Surrogate-model predictions

When NdGa₂(0001) on a hexagonal YSi₂(101̄1) substrate is calculated with ML-r²SCAN+rVV10, the ideal work of separation is 2.25 J m⁻². We ran ML-r²SCAN+rVV10 on SrPd₅(101̄0) on a ScVO₄(110) substrate (remark: this method failed a lab check: work of separation) and found that its ideal work of separation is 1.09 J m⁻². We ran ML-r²SCAN+rVV10 on MgAu(110) on an OsP₂(010) substrate (remark: this method failed a lab check: work of separation) and found that its ideal work of separation is 1.82 J m⁻². We ran ML-r²SCAN+rVV10 on InTe(111) on a Cu₂WS₄(001) substrate (remark: this method failed a lab check: work of separation) and found that its ideal work of separation is 0.35 J m⁻². When Ti₅Al₂C₃(0001) on a TiSe₂(0001) substrate is calculated with ML-r²SCAN+rVV10, the ideal work of separation is 2.88 J m⁻². We ran ML-r²SCAN+rVV10 on YB₂(101̄1) on a VIr₃(110) substrate and found that its ideal work of separation is 4.21 J m⁻². We ran ML-r²SCAN+rVV10 on hexagonal BN(0001) on a Cu₂GeSe₃(010) substrate and found that its ideal work of separation is 0.26 J m⁻². When AgMg(110) on a Ti-terminated Ti₂SC(0001) (211 MAX structure) substrate is calculated with ML-r²SCAN+rVV10 (remark: this method has passed no lab check, and failed one on pairs that react), the ideal work of separation is 2.85 J m⁻².